Values estimated by a neural network for possibly hypothetical materials (not calculations):

Calculations on a-HfO2-Sc2O3-B2O3-Ta2O5 (15.5 mol% Sc2O3, 7.1 mol% B2O3 and 6.5 mol% Ta2O5, balance HfO2) with ML-r2SCAN meta-GGA (remark: a learned potential made the glass) yield a static dielectric constant of 18.0.
With ML-r2SCAN+rVV10, we obtain for the (001) AgCu2TaTeSe3 surface (Cm) an ionization potential of 4.53 eV.
With ML-HSE06 hybrid DFT, we obtain for KCdScTe3 (Cmcm) a predicted band gap of 1.71 eV.
With ML-r2SCAN, quasi-harmonic to first order, we obtain for LaCu2 (Imma) a mean linear thermal expansion at 300 K by r2SCAN of 15.0 10⁻⁶/K.
With ML-r2SCAN+rVV10, we obtain for In2Ge2S5 (C2/m) (remark: without LO-TO splitting) a top optical phonon of 366 cm⁻¹.
With ML-DFT (PBEsol), we obtain for the (111) surface of Mo3Ge (Pm-3n) a work function of 4.25 eV.
With ML-r2SCAN+rVV10, we obtain for a-SiO2-TiO2-GeO2 (30 mol% TiO2 and 24 mol% GeO2, balance SiO2) (remark: a learned potential made the glass) a Young's modulus of 60 GPa.
Calculations on the (30-1) GaZr6N3 surface (P21/m) with ML-r2SCAN meta-GGA yield a work function of 3.89 eV.
Calculations on germanium on the arsenic site in CdSiAs2 (cadmium silicon arsenide) (I-42d) with ML-r2SCAN with HSE06 band edges (remark: further charges may be stable) yield a transition level above valence band (0/-1) of 0.41 eV.
With ML-r2SCAN with HSE06 band edges, we obtain for ZrIr2/β-Ga2O3(001) (remark: this method failed a lab check) an electron barrier of 0.09 eV.
With ML-r2SCAN meta-GGA, we obtain for the (001) PrGaIn2 surface (P21/m) a work function of 3.96 eV.
With ML-HSE06 hybrid DFT, we obtain for a-Te47Se36Si17 (remark: a learned potential made the glass) a predicted gap without tail states of 1.73 eV.
With ML-r2SCAN+rVV10, we obtain for C17H20F2N4O3S (P1) a hole mass of 13.7 m_e.
With ML-HSE06 hybrid DFT, we obtain for CsK2Ag3Sb2 (R-3m) a predicted band gap of 1.61 eV.
With ML-r2SCAN+rVV10, we obtain for a-La2O3-TiO2-Ta2O5-Nb2O5 (30.8 mol% La2O3, 15.8 mol% Ta2O5 and 3.8 mol% Nb2O5, balance TiO2) (remark: a learned potential made the glass) a Young's modulus of 92 GPa.
With ML-r2SCAN with HSE06 band edges, we obtain for Al on Zn's site in ZnBe2Se3 (Cc) (in the growth that favours it most) (remark: further charges may be stable) a formation energy with Fermi level in mid gap of 0.27 eV.
Calculations on Ta2Co3SO15 (P63mc) with ML-r2SCAN meta-GGA yield a plasma frequency of 0.58 eV.
With ML-r2SCAN and r2SCAN+rVV10, we obtain for Cd2Mg2TeSe3 (C2) a static permittivity of 8.2.
With ML-r2SCAN+rVV10 with HSE06 band edges, we obtain for phosphorus on the selenium site in Sn4Se3S (P-1) (remark: further charges may be stable) a transition level above valence band (0/-1) of 0.00 eV.
With ML-r2SCAN meta-GGA, we obtain for Tl in Co at 650 K a free energy of segregation to grain boundaries of -0.92 eV.
With ML-r2SCAN meta-GGA, we obtain for ReSbSe6 (P21/m) a bulk modulus of 23.0 GPa.
Calculations on the (011) ZrRuH3 surface (Cmcm) with ML-RPBE yield an adsorption energy of CH3 by RPBE of 0.71 eV.
With ML-r2SCAN meta-GGA, we obtain for ZnCd/amorphous Al2O3 (remark: a learned potential made the glass; this method failed a lab check) an effective work function of 3.77 eV.
Calculations on LuO2 (I41/a) with ML-r2SCAN meta-GGA yield an electronic permittivity of 4.08.